Learned estimates of DFT results.

boron nitride [P6_3/mmc], S dopant on a N site (S_N)
functional: an ML model of the study of a defect (r2SCAN+rVV10, against HSE06's band edges, with one trapped carrier's self-interaction removed)
remark: further charges may be stable
E_form (mid-gap Fermi level, growth conditions favoring the defect): 2.9 eV

I41/amd YSi2(001) on P21/c Ba3As14(001)
functional: ML-r2SCAN+rVV10 with HSE06 band edges
remark: this method failed a lab check
n-type SBH: 0.7 eV

Na3YSc2O6 [C2/m], (131) slab
functional: ML-DFT-r2SCAN
E_vac − E_VBM: 4.7 eV

Ca2Sr(AcO3)2 [Pm-3m]
functional: ML-r2SCAN0
ε∞: 3.5